AuAsO4 [Cc], neutral Au vacancy defect, Au-rich / ML-r²SCAN / formation energy E_f: 4.63 eV